Rough figures, taken from calculations and perturbed at random

{"formula": "corundum Al2O3", "case": "copper interstitial migration, charge state +1", "xc": "approximate r²SCAN", "2D migration barrier in the (0 0 1) plane [eV]": 2.32}
{"formula": "wurtzite GaN", "case": "oxygen–vacancy pair moving on the nitrogen sublattice, charge state +2", "xc": "approximate HSE06", "remark": "The guest and the vacancy have formal charges of one sign, so they may repel, and be kept together only by the definition", "2D migration barrier in the (0 0 1) plane [eV]": 4.35}
{"formula": "bixbyite Sc2O3", "case": "zirconium interstitial migration, charge state +4", "xc": "approximate HSE06", "three-dimensional migration energy [eV]": 3.1}
{"formula": "GeO2", "sg": "P42/mnm", "case": "Ta migration by the interstitial mechanism, rutile, charge +3", "xc": "approximate HSE06", "[0 0 1] migration barrier [eV]": 2.83}